Rough figures, taken from calculations and perturbed at random.

Approximate HSE06 hybrid DFT metastable E(7+/6+) - E_VBM for N on O's site next to N on O's site in anatase TiO2 (I41/amd) (remark: N_O–N_O(+6) may not be converged; a level of N_O–N_O may be missing): 0.6 eV.
The predicted metastable E(-/2-) - E_VBM for the Ge(Si)–Ge(Si) complex in quartz (silica) (P3_221, #154) (remark: Ge_Si–Ge_Si(-2) has rearranged away from the named sites; some electrons of Ge_Si–Ge_Si(-2) may be the host's own; the host may rearrange around Ge_Si–Ge_Si(-2)), using approximate HSE06 hybrid DFT, is about 7.28 eV.
For the W(Hf)–S(O) complex in monoclinic hafnia (remark: a level of S_O–W_Hf may be missing), approximate HSE06 hybrid DFT gives the metastable E(4+/3+) - E_VBM as 2.03 eV.
The approximate HSE06 hybrid DFT functional places the metastable E(-/2-) - E_VBM for a vacancy of As next to a vacancy of Ga in CuAu-I ordered InGaAs2 (P-4m2, an ordered alloy) at about 0.69 eV.
